AlTa/a-SiO₂ gate stack by ML-r2SCAN (remark: a learned potential made the glass; this method failed a lab check) → WF_eff 4.0 eV